These calculated values have been blurred a little, so none is exact

1. monoclinic HfO2 (P21/c), Si_Hf substitutional defect in the first coordination shell of the Si_Hf substitutional defect: approximate HSE06 Fermi-level-dependent binding energy at mid-gap 0.86 eV